Learned estimates of DFT results for real and hypothetical materials (not calculations).

* Ca4V2O9 (P-3c1): ML-DFT (r2SCAN) ion-clamped dielectric constant 4.51
* Nd2Si2O7 (P21/c): ML-DFT (r2SCAN) high-frequency dielectric constant ε_∞ (r2SCAN) 3.29
* Ga3Ge6As11 (P42/mnm): ML-DFT (r2SCAN) ion-clamped dielectric constant 13.2
* LuSbO4 (C2/c): ML-hybrid DFT (HSE06) ion-clamped dielectric constant 3.92
* Cs3RhF7 (P4/mbm): ML-hybrid DFT (HSE06) ion-clamped dielectric constant 2.36
* ordered Hg0.5Cd0.5Te (Cmmm): ML-r²SCAN and r²SCAN+rVV10 ion-clamped dielectric constant 9.5
* YAgSnSb4S10 (Imma): ML-hybrid DFT (HSE06) ion-clamped dielectric constant 9.7
* lanthanum gallate (Pnma): ML-DFT (r2SCAN) ion-clamped dielectric constant 4.58
* Lu2Te4O11 (C2/c): ML-r²SCANh ion-clamped dielectric constant 4.22
* Rb3MoF7 (Cm): ML-r²SCAN+U and HSE06 ion-clamped dielectric constant 2.06
* Cs2CdTe2 (Ibam): ML-DFT (r2SCAN) high-frequency dielectric constant ε_∞ (r2SCAN) 4.42
* CaVPb2O7 (P1): ML-r²SCAN+U and HSE06 ion-clamped dielectric constant 4.79
* Ba2LaPaAs4 (P2/m): ML-r²SCAN and r²SCAN+rVV10 ion-clamped dielectric constant 13.1
* RaAu2(SO4)4 (C2/m): ML-hybrid DFT (HSE06) ion-clamped dielectric constant 2.81
* Y3Sc7GaAg3O18 (R32): ML-r²SCAN0 ion-clamped dielectric constant 3.78
* Ca3Fe2TiO8 (P21): ML-r²SCAN+U and HSE06 ion-clamped dielectric constant 4.54